Estimated by a model fitted to DFT

- zinc-blende InP (F-43m), single Cd atom replacing In as a nearest neighbour of one Na atom in place of a host In atom: surrogate HSE06 (remark: shallow levels aren't counted) E(0/-1) − E_VBM 0.2 eV
- cubic CaF2, single Mn interstitial immediately neighbouring Zr occupying one Ca site: estimated HSE06 (remark: shallow levels aren't counted) E_C − ε(+3/+2) 4.27 eV
- h-BN, C_B-Hf_B pair: surrogate HSE06 (remark: shallow levels aren't counted) transition level for 0/-1 relative to the VBM 4.56 eV
- α-quartz SiO2 (P3221), F_i interstitial next to an extra, interstitial Fe atom: ML-HSE06 (remark: shallow levels aren't counted) location of ε(+1/0) above the valence band edge 2.81 eV